These calculated values have been blurred a little, so none is exact

monoclinic zirconia, La_Zr–F_O center
functional: approximate HSE06
remark: the host may rearrange around F_O–La_Zr(+2)
(2+/+) double donor level below the conduction band: 4.89 eV